Surrogate-model predictions

formula & symmetry & case & functional & remark & result \\
\hline
Al2O3 & C2/m & interstitial Cr diffusion, θ-phase, charge +2 & surrogate r2SCAN & - & diffusion barrier 0.72 eV \\
wurtzite ZnO & - & hydrogen atom at an interstitial site beside arsenic in place of one oxygen atom & ML-estimated HSE06 & shallow levels aren't counted & +1/0 thermodynamic level (from VBM) 0.9 eV \\
tungstenite (WS2) & P63/mmc & Li on W's site next to Mo on W's site & ML-predicted HSE06 & - & binding energy (Fermi level at the valence band's top) 0.11 eV \\
hexagonal La2O3 & P-3m1 & complex of a single Ga atom replacing O and a single B atom replacing La at nearest-neighbour separation & ML-estimated HSE06 & - & defect-pair binding energy for B_La(0) + Ga_O(+3) → B_La–Ga_O(+3) 2.58 eV \\
orthorhombic Si2N2O & - & H interstitial with C on the O sublattice as its nearest neighbour & ML-HSE06 & - & binding energy at E_F = the valence band's top -0.41 eV \\
zinc blende Si$_{0.5}$Ge$_{0.5}$ & - & carbon on the silicon site neighboring vanadium on the silicon site, chemically ordered alloy & ML-estimated HSE06 & - & pair binding energy (C$_\text{Si}^{0}$ + vanadium$_\text{Si}^{-1}$ → (C$_\text{Si}$-vanadium$_\text{Si}$)$^{-1}$, positive means attraction) 0.12 eV \\
zinc-blende GaP & F-43m & one Zn atom in place of a host Ga atom as a nearest neighbour of Ge occupying one Ga site & ML-estimated HSE06 & - & binding energy for all-neutral constituents 2.6 eV \\
periclase (MgO) & - & Mn_i-Mn_i complex & ML-HSE06 & shallow levels aren't counted & ε(+3/+2) referenced to the valence band edge 2.46 eV \\
monoclinic ZrO2 & - & As_O-K_i pair & estimated HSE06 & shallow levels aren't counted & +8/+6 level, VBM-referenced 0.74 eV \\
cubic Y2O3 & - & one Cu atom in an interstitial position in the first coordination shell of the C interstitial & estimated HSE06 & - & pair binding energy (C_i(+4) + Cu_i(+1) → C_i–Cu_i(+5)) -0.67 eV \\
zinc-blende CdTe & - & Mn_Cd-F_i pair & ML-HSE06 & - & binding energy with pair and constituents neutral 0.5 eV \\
alpha-quartz SiO2 & - & Fe on Si's site next to Na on Si's site & estimated HSE06 & - & neutral-state association energy 1.78 eV \\